# Approximate values from a learned model for real and hypothetical materials

an ML model of a dielectric-dependent hybrid+SOC run on interface of PbSnO3 with NaSbO3 on a (001) KTaO3 substrate (remark: this method failed a lab check) finished: hole barrier from PbSnO3 into NaSbO3 = 1.11 eV
ML-r2SCAN+rVV10 run on I4/mmm MoSi2(110) on Fm-3m SrF2(111) (remark: this method failed a lab check) finished: work of separation per unit area = 0.60 J/m²
ML-r2SCAN+rVV10 run on 1L-PdSe2 contacted by Cu3Au(111) finished: unrelaxed separation energy per unit area = 1.46 J/m²
ML-r2SCAN meta-GGA run on Cu2CrTi7N8(001) surface (P4/nmm) finished: WF = 3.70 eV